Estimates for ideal, clean interfaces

Crystal, Functional, Remark, Ideal work of separation [J/m²]
silver(111) in contact with beryllium aluminate (101) (olivine type), ML-r2SCAN+rVV10, this method failed a lab check: a work of adhesion's change between two substrates, 0.81
Im-3m Na(110) on Cmcm CaTi2O4(001), ML-r2SCAN+rVV10, -, 0.64
Fm-3m copper(110) grown on R-3m GST124(0001), ML-r2SCAN+rVV10, this method failed a lab check: work of separation, 1.32
Fm-3m silver(111) grown on P-3m1 praseodymium(III) oxide (0001), ML-r2SCAN+rVV10, this method failed a lab check: work of separation, 0.87